Machine-learning estimates for real and hypothetical materials (not first-principles results):

tetragonal Bi1 Ir1 O6 Pt1 Rh1 in #121 / ML-r2SCAN / E_f -0.85 eV/atom
YAlOx glass (Y:Al = 62:38) / ML-r2SCAN (remark: a learned potential made the glass) / static k value 14.9
AlO2 in P21/c / ML-r²SCAN and r²SCAN+rVV10 / low-frequency dielectric constant 8.3
a-Ti0.6Sr0.4O1.6–monolayer molybdenum disulfide interface / ML-r²SCAN with hybrid band edges (remark: a learned potential made the glass; this method failed a lab check) / conduction band offset (Ti0.6Sr0.4O1.6 relative to MoS2) 2.60 eV
a-Ga0.7Y0.3O1.5–4H-SiC interface / ML-r²SCAN with hybrid band edges (remark: a learned potential made the glass; this method failed a lab check) / conduction band offset (Ga0.7Y0.3O1.5 relative to 4H-SiC) -0.54 eV
hexagonal Ba1 In1 O6 Re1 in #188 / ML-r2SCAN / predicted Eg 2.13 eV
xenotime-type ErAsO4 / ML-r2SCAN / optical dielectric constant calculated with r2SCAN 3.36
zinc(0001) coating on monazite-structured lanthanum phosphate (001) / ML-r²SCAN+rVV10 (remark: this method failed a lab check) / work of separation 0.48 J m⁻²